Neural-network predictions for known or invented materials:

Calculations on FrPdCl4 in C2/c with ML-HSE06 yield a predicted energy gap of 1.47 eV.
Calculations on SrCeO2(O2) in Cm with ML-r2SCAN (remark: without LO-TO splitting) yield a highest optical phonon frequency at Γ of 955 cm⁻¹.
With ML-r2SCAN, we obtain for SrWO4 in I41/a an electron band mass of 2.9 m0.
Calculations on Hg0.3125Zn0.6875Se/In0.625Al0.375As0.5625P0.4375 on InP(001) with ML-HSE06 with spin–orbit coupling (remark: this method failed a lab check) yield a ΔEc (In0.625Al0.375As0.5625P0.4375 relative to Hg0.3125Zn0.6875Se) of 0.54 eV.
With ML-r2SCAN+rVV10 with HSE06 band edges, we obtain for the Cu(110)/single-layer ZrS3 contact (remark: this method failed a lab check) an Ec − EF at the interface of 0.22 eV.
With ML-r2SCAN, we obtain for a (101)-oriented surface of Zr4Ti2BAsPbN3 in C2/m a surface formation energy of 1.36 J/m2.
With an ML model of a calculation of effective masses (r2SCAN on HSE06's structure, without spin-orbit coupling), we obtain for ZnInGeN3 in Pna21 an avg. mh* of 1.41 m0.
Calculations on F-43m SiGe(110) covered by Pm-3m VIr3(110) with ML-r2SCAN+rVV10 (remark: this method failed a lab check) yield a work per unit area to separate the interface into two free surfaces of 4.68 J/m2.
Calculations on a dilute solid solution of silicon in antimony in R-3m with ML-r2SCAN+rVV10 yield a heat of solution with respect to the pure elemental solute of 0.69 eV.
With an ML model of a dielectric-dependent hybrid with spin–orbit coupling, we obtain for the junction between β-AlIn0.25Ga0.75O3 and β-Al0.5In0.5GaO3 on β-Al0.5In0.25Ga1.25O3(010) (remark: this method failed a lab check) a ΔEv (β-AlIn0.25Ga0.75O3 relative to β-Al0.5In0.5GaO3) of -0.28 eV.
Calculations on In0.8125Ga0.1875As/In0.75Al0.25As0.6875P0.3125 on InP(001) with ML-HSE06 with spin–orbit coupling (remark: this method failed a lab check) yield a ΔEc (In0.75Al0.25As0.6875P0.3125 relative to In0.8125Ga0.1875As) of 0.45 eV.
With ML-r2SCAN, we obtain for Fe3Ir12Pd in P4/mmm a formation energy of -0.03 eV atom⁻¹.